Estimates for ideal, clean interfaces

According to surrogate r2SCAN+rVV10, a film of orthorhombic Pd₃Te₂(010) on orthorhombic LaRh(010) has a W_sep of 2.2 J/m2. At the surrogate r2SCAN+rVV10 level, I4/mcm Zr2Ni(211) on Pm-3m TiRe(110) shows a W_sep of 4.7 J/m2. At the surrogate r2SCAN+rVV10 level, a film of tetragonal Mo₅Si₃(101) on antifluorite K₂S(110) (remark: this method failed a lab check: work of separation) shows a W_sep of 1.2 J/m2. At the surrogate r2SCAN+rVV10 level, a film of cubic HoTl(100) on cubic PbTe(100) (remark: this method failed a lab check: work of separation) shows a W_sep of 1.8 J/m2. According to surrogate r2SCAN+rVV10, a film of MoSi2-type TaNi₂(001) on fcc Ni(110) has a W_sep of 4.3 J/m2. At the surrogate r2SCAN+rVV10 level, Ce(001) on AlN(11−20) (wurtzite structure) (remark: this method failed its lab check) shows a W_sep of 2.2 J/m2. According to surrogate r2SCAN+rVV10, P4/mmm CuAu(001) on Cc Cu2SiS3(010) (remark: this method failed a lab check: work of separation) has a W_sep of 1.8 J/m2. At the surrogate r2SCAN+rVV10 level, a film of cubic Ge(111) on orthorhombic YAlO₃(100) shows a W_sep of 1.2 J/m2. At the surrogate r2SCAN+rVV10 level, Fm-3m NiSi2(111) on R-3c NaNO3(0001) (remark: this method failed a lab check: work of separation) shows a W_sep of 1.1 J/m2. According to surrogate r2SCAN+rVV10, a film of TaN(10-11) (P-6m2) on orthorhombic AlGaN₂(010) [wurtzite (10-10)] (remark: this method failed a lab check: work of separation) has a W_sep of 3 J/m2. According to surrogate r2SCAN+rVV10, Ca(111) deposited on rutile-structured SiO₂(110) (remark: this method failed a lab check: a work of adhesion's change between two substrates) has a W_sep of 1.6 J/m2. According to surrogate r2SCAN+rVV10, a film of monoclinic CuAl(10-1) on hexagonal NbN(10-11) has a W_sep of 3.1 J/m2. According to surrogate r2SCAN+rVV10, a film of tetragonal Ti₅Si₄(101) on cubic Na₂S(110) (remark: this method failed a lab check: work of separation) has a W_sep of 1 J/m2. According to surrogate r2SCAN+rVV10, a film of α-Pt₂Si(100) on rhombohedral BaTiO₃(11-20) (remark: this method failed a lab check: work of separation) has a W_sep of 1.3 J/m2. According to surrogate r2SCAN+rVV10, a film of rhombohedral BaGeF₆(10-10) on hexagonal MnTe(0001) has a W_sep of 0.4 J/m2. At the surrogate r2SCAN+rVV10 level, a film of orthorhombic Ba₂ZnBi₂(010) on orthorhombic CsCuO(100) shows a W_sep of 0.5 J/m2. At the surrogate r2SCAN+rVV10 level, a film of orthorhombic V₆Si₅(110) on α-BiTaO₄(010) (remark: this method failed a lab check: work of separation) shows a W_sep of 0.7 J/m2. At the surrogate r2SCAN+rVV10 level, a film of C15 YPt₂(110) on tetragonal Mo₃B₂(110) shows a W_sep of 4.1 J/m2. At the surrogate r2SCAN+rVV10 level, a film of hexagonal Nb₂GaC(10-10) on hexagonal ZnO(10-10) (remark: this method failed a lab check: work of separation) shows a W_sep of 1.4 J/m2. At the surrogate r2SCAN+rVV10 level, a film of monoclinic NbSb₂(20-1) on orthorhombic IrGe(001) shows a W_sep of 1.8 J/m2. At the surrogate r2SCAN+rVV10 level, a film of CsCl-type NdCd(110) on rutile RuO₂(101) shows a W_sep of 3.7 J/m2. At the surrogate r2SCAN+rVV10 level, P-6m2 WN(10-10) on P-3m1 HfTe2(0001) shows a W_sep of 0.5 J/m2. At the surrogate r2SCAN+rVV10 level, Im-3m W(111) on I4/m Zr5Te4(110) shows a W_sep of 2.2 J/m2. At the surrogate r2SCAN+rVV10 level, Ru(0001) deposited on β-gallia-structured Al₂O₃(100) (remark: this method failed a lab check: a work of adhesion's change between two substrates) shows a W_sep of 0.8 J/m2. At the surrogate r2SCAN+rVV10 level, a film of rhombohedral CsGeI₃(11-20) on cubic CdS(110) shows a W_sep of 0.3 J/m2. At the surrogate r2SCAN+rVV10 level, a film of cubic Ni₃Ge(111) on tetragonal Ca₂ZnN₂(001) (remark: this method failed a lab check: work of separation) shows a W_sep of 1.2 J/m2. At the surrogate r2SCAN+rVV10 level, a film of orthorhombic NiSi(111) on antifluorite Li₂O(111) (remark: this method failed a lab check: work of separation) shows a W_sep of 1.3 J/m2. At the surrogate r2SCAN+rVV10 level, a film of hexagonal WC(11-20) on bcc Li(110) shows a W_sep of 2.6 J/m2. According to surrogate r2SCAN+rVV10, a film of hcp Lu(10-10) on L12 NbIr₃(100) has a W_sep of 5.4 J/m2. According to surrogate r2SCAN+rVV10, Sn(100) deposited on polar orthorhombic hafnia-structured ZrO₂(100) (remark: this method failed a lab check: a work of adhesion's change between two substrates) has a W_sep of 0.5 J/m2. At the surrogate r2SCAN+rVV10 level, a film of cubic ZrIr₃(111) on rhombohedral NaHF₂(11-20) (remark: this method failed a lab check: work of separation) shows a W_sep of 0.8 J/m2. According to surrogate r2SCAN+rVV10, a film of orthorhombic Ag₂BaSnSe₄(001) on orthorhombic Cd₂GeAs₄(001) has a W_sep of 0.5 J/m2.